The following values are all machine-learning estimates of the named functional's results, rather than calculations or measurements. Some random noise has been added.

The estimated HSE06 hybrid DFT value of the binding energy of the complex (neutral defects, positive if bound) for Se on P's site next to interstitial Ru in zinc-blende GaP (F-43m) is 0.4 eV.
Applied to a complex of one vacancy and three C and one N on adjoining lattice sites in α-Ge, estimated HSE06 hybrid DFT gives the vacancy-dopant cluster binding energy (amount by which the neutral cluster lies below all its isolated neutral parts) as about 2.38 eV.
If you need the binding energy of the complex for neutral pair from neutral constituents (isolated defects minus complex) for the Ag_i–Hf_i complex in CuAu-I ordered InGaAs2 (P-4m2, ordered alloy), estimated HSE06 hybrid DFT gives 0.4 eV.
The binding energy (positive if they attract) (between neutral defects) that estimated HSE06 hybrid DFT assigns to the $\mathrm{F_{i}}$–$\mathrm{Pd_{Si}}$ complex in zinc-blende Si$_{0.5}$Ge$_{0.5}$ (ordered alloy structure) is about 0.7 eV.
For a nearest-neighbor As$_{\mathrm{O}}$–Bi$_{\mathrm{O}}$ pair in tetragonal strontium titanium trioxide (#140), we find the estimated HSE06 hybrid DFT E$_{bind}$ (neutral defects, positive if bound) to be 2.3 eV.
The estimated r2SCAN meta-GGA best-site segregation energy (interface minus semiconductor interior) for substitutional gallium on the Si site at the interface between a-Ta0.6Si0.4O2.3 and Si(001) (remark: an idealized interface; a learned potential made the glass) is -0.1 eV.
If estimated r²SCAN+rVV10 is used for Au(001) on rock salt-type TaC(001) with 12.6 atoms/nm² of fluorine trapped beneath the film (remark: this method has passed no lab check, and failed one on pairs that react), the resulting relaxed separation energy per unit area is 0.9 J/m^2.
